Estimates for ideal, clean interfaces

| Compound | Method | Remark | Work of separation [J/m²] |
|---|---|---|---|
| Pd4Se(100) (P-421c) grown on SrNbO3(100) (Pnma) | estimated r2SCAN+rVV10 | - | 2.86 |
| OsO2(110) covered by Cd(0001) | estimated r2SCAN+rVV10 | this method has passed no lab check, and failed one on pairs that react | 1.34 |
| P6/mmm LaZn5(0001) on P-3m1 CaMg2N2(0001) | estimated r2SCAN+rVV10 | this method failed a lab check: work of separation | 1.33 |
| FePt(101) (P4/mmm) grown on YB12(111) (Fm-3m) | estimated r2SCAN+rVV10 | - | 4.92 |
| Rh2P(111) (Fm-3m) grown on ZnS(111)A (F-43m) | estimated r2SCAN+rVV10 | this method failed a lab check: work of separation | 1.46 |
| YPt2(110) (Fd-3m) grown on Hf5Te4(110) (I4/m) | estimated r2SCAN+rVV10 | - | 1.87 |
| La(0001) (P63/mmc) grown on ErMg(100) (Pm-3m) | estimated r2SCAN+rVV10 | - | 1.94 |
| Nb(110) (Im-3m) grown on Sb2Se3(100) (Pnma) | estimated r2SCAN+rVV10 | this method failed a lab check: work of separation | 2.73 |
| W(110) (Im-3m) grown on MgAg(100) (Pm-3m) | estimated r2SCAN+rVV10 | - | 2.76 |
| TiC(100) (Fm-3m) grown on InTaO4(11-1) (P2/c) | estimated r2SCAN+rVV10 | this method failed a lab check: work of separation | 1.24 |
| TiAl(110) (P4/mmm) grown on Rh(100) (Fm-3m) | estimated r2SCAN+rVV10 | - | 5.27 |
| BiOCl(001) covered by K(110) | estimated r2SCAN+rVV10 | this method failed a lab check: a work of adhesion's change between two substrates | 0.72 |
| RhSi(100) (P213) grown on Ba3SnO(100) (Pm-3m) | estimated r2SCAN+rVV10 | - | 1.78 |
| HfB2(11-20) (P6/mmm) grown on LaSF(101) (P4/nmm) | estimated r2SCAN+rVV10 | this method failed a lab check: work of separation | 1.73 |
| Li(111) (Im-3m) grown on YTaO4(001) (P2/c) | estimated r2SCAN+rVV10 | this method failed a lab check: work of separation | 1.21 |
| ZnWO4(010) covered by Ta(110) | estimated r2SCAN+rVV10 | this method failed a lab check: a work of adhesion's change between two substrates | 2.17 |
| TaC(100) (Fm-3m) grown on InGaP2(100) (P-4m2) [zincblende (110)] | estimated r2SCAN+rVV10 | this method failed a lab check: work of separation | 1.01 |
| Mg(0001) on YAlO3(001) (orthorhombic perovskite structure) | estimated r2SCAN+rVV10 | this method failed a lab check: a work of adhesion's change between two substrates | 1.05 |
| Zr5Te6(11-20) (P-3m1) grown on KInTe2(110) (I4/mcm) | estimated r2SCAN+rVV10 | this method failed a lab check: work of separation | 1.04 |
| Cu6Sn5(001) (C2/c) grown on Y3Ge5(011) (Fdd2) | estimated r2SCAN+rVV10 | - | 1.64 |
| PtTe(0001) (R-3m) grown on Co(100) (Fm-3m) | estimated r2SCAN+rVV10 | - | 1.88 |
| Ag2F(10-10) (P-3m1) grown on Au(110) (Fm-3m) | estimated r2SCAN+rVV10 | - | 1.63 |
| YAg(110) (Pm-3m) grown on SiC(110) (F-43m) | estimated r2SCAN+rVV10 | this method failed a lab check: work of separation | 2.82 |
| CuAu3(111) (Pm-3m) grown on MoP2(010) (Cmc21) | estimated r2SCAN+rVV10 | - | 1.76 |